Calculated results with some random noise added

Q: What does approximate r2SCAN give for the -4 state of Zr substituting Ge and migrating via a Ge vacancy in rutile GeO2?
A: The migration barrier (along [1 1 0]) is 2.96 eV.

Q: What does approximate HSE06 give for interstitial H in charge state +1 in bulk 2H-WSe2?
A: The long-range migration barrier (within the (0 0 1) plane) is 0.58 eV.

Q: What does approximate HSE06 give for Zn on interstitial sites carrying total charge +2 in TiO2 (anatase)?
A: The long-range migration barrier (in all three dimensions) is 0.94 eV.

Task: estimate the approximate r2SCAN result for Ar in interstitial configuration, q = 0 in InGaAs2 (ordered zinc-blende) (remark: In r2SCAN, at the highest saddle, a mostly filled level lies 0.19 eV above the host's conduction edge, so with that method's gap the defect may not hold this charge there).
Answer: activation energy for migration (within the (0 0 1) plane) 0.86 eV

Task: estimate the approximate HSE06 result for the 0 state of C_Ge with a neighbouring V_Ge in germanium (remark: The final single points moved r2SCAN's barrier by -0.16 eV, so it depends on the k-points, or on which electronic state a run finds; At the lowest form or the saddle a carrier is only weakly bound, and spreads over much of the supercell).
Answer: migration barrier (in all three dimensions) 2.42 eV

Task: estimate the approximate r2SCAN result for Mn_i carrying total charge 0 in silicon (unpaired electrons: 3) (remark: The lowest form's or the saddle's largest moves, in the smaller cell and then in HSE06, add up to over 0.8 Å, so HSE06's value is less sure).
Answer: migration barrier (in all three dimensions) 0.93 eV

Q: What does approximate r2SCAN give for Se_S–V_S pair with charge +2 in ZnS (zinc-blende)?
A: The migration barrier (in all three dimensions) is 2.12 eV.

Q: What does approximate HSE06 give for Ge on interstitial sites with charge +2 in cuprite Cu2O?
A: The energy barrier for diffusion (excluding formation) (in all three dimensions) is 0.01 eV.

Q: What does approximate r2SCAN give for Ar atom at an interstitial site in charge state 0 in Sc2O3 (bixbyite)?
A: The activation energy for migration (in all three dimensions) is 2.34 eV.

Task: estimate the approximate r2SCAN result for Ni hopping via vacancies in TaN (space group P-6m2) (WC-type, on Ta's site, paired with a vacancy of Ta).
Answer: rate-limiting migration barrier (within the (0 0 1) plane) 2.78 eV

Task: estimate the approximate r2SCAN result for Ge(i) in charge state 0 in SiC (space group P63mc) (4H).
Answer: rate-limiting migration barrier (within the (0 0 1) plane) 1.53 eV

Task: estimate the approximate r2SCAN result for vacancy-assisted Li on Zn sites (with V_Zn) in the -3 charge state in ZnSe (space group F-43m) (zinc-blende) (remark: The guest and the vacancy have formal charges of one sign, so they may repel, and be kept together only by the definition).
Answer: kinetic barrier to long-range diffusion (in all three dimensions) 1.09 eV

Q: What does approximate HSE06 give for Ge in interstitial configuration, q = 0 in hexagonal La2O3 (remark: The lowest form's or the saddle's largest moves, in the smaller cell and then in HSE06, add up to over 0.8 Å, so HSE06's value is less sure)?
A: The diffusion barrier (within the (0 0 1) plane) is 1.36 eV.

Task: estimate the approximate r2SCAN result for Si migration by the interstitial mechanism in ZrO2 (space group P21/c) (monoclinic, charge +4).
Answer: long-range migration barrier (within the (1 0 0) plane) 2.14 eV

Q: What does approximate r2SCAN give for C on interstitial sites carrying total charge 0 in BN (space group P63/mmc) (hexagonal, unpaired electrons: 2)?
A: The kinetic barrier to long-range diffusion (within the (0 0 1) plane) is 0.65 eV.

Task: estimate the approximate HSE06 result for Al migration by the interstitial mechanism in ZrSiO4 (space group I41/amd) (zircon-type, charge +3).
Answer: diffusion barrier (along [0 0 1]) 0.68 eV